Machine-learning estimates, not calculations

P4/mbm Hf3Si2(110) on Pm-3m ScAl3(110) / surrogate r2SCAN+rVV10 / W_sep: 3.4 J/m²
δ-Ni2Si(001) on orthorhombic Ge2ON2(100) / surrogate r2SCAN+rVV10 (remark: this method failed a lab check: work of separation) / W_sep: 2.9 J/m²
bcc Li(111) on β-ThCl4(101) / surrogate r2SCAN+rVV10 (remark: this method failed a lab check: work of separation) / W_sep: 0.7 J/m²
cubic ScPt(110) on hexagonal LaZn5(10-10) / surrogate r2SCAN+rVV10 / W_sep: 2.4 J/m²
hexagonal LaSeF(10-12) on trigonal Ge2As2Te5(0001) / surrogate r2SCAN+rVV10 / W_sep: 0.4 J/m²
P4/nmm BiOBr(001) on I4/mcm RbN3(001) / surrogate r2SCAN+rVV10 / W_sep: 0.2 J/m²
D03 LaMg3(111) on α-Ti3AlC2(0001) / surrogate r2SCAN+rVV10 / W_sep: 2.6 J/m²
monoclinic HfS3(001) on cubic Cs2PtCl6(110) / surrogate r2SCAN+rVV10 / W_sep: 0.2 J/m²
F-43m BN(110) on R-3m B6O(01-12) / surrogate r2SCAN+rVV10 / W_sep: 1.8 J/m²
Mo(110) on B-ended ReB2(0001) (rhenium diboride structure) / surrogate r2SCAN+rVV10 (remark: this method has passed no lab check, and failed one on pairs that react) / W_sep: 4.8 J/m²
B2 TbMg(110) on cubic NaCl(100) / surrogate r2SCAN+rVV10 (remark: this method failed a lab check: work of separation) / W_sep: 0.3 J/m²
I41/amd Sn(110) on Pm-3m NdHg(110) / surrogate r2SCAN+rVV10 / W_sep: 1.7 J/m²
trigonal Hf2N2S(0001) on cubic SrF2(111) / surrogate r2SCAN+rVV10 / W_sep: 0.6 J/m²
L12 ThRh3(111) on cubic ScSb(100) / surrogate r2SCAN+rVV10 / W_sep: 2.3 J/m²
orthorhombic Ag3Sn(001) on tetragonal Ti2N(110) / surrogate r2SCAN+rVV10 / W_sep: 3.2 J/m²
cubic Fe(111) on orthorhombic V3B4(112) / surrogate r2SCAN+rVV10 / W_sep: 5 J/m²